Estimated by a model fitted to DFT

SiC, -2 state of C-site W with an adjacent C vacancy, 4H by surrogate r2SCAN -> migration barrier 4.05 eV
polar orthorhombic HfO2, first-neighbour pair formed by the P_Hf substitutional defect and a single Ta atom replacing Hf by surrogate HSE06 -> binding energy (positive if they attract) (between neutral defects) 1.22 eV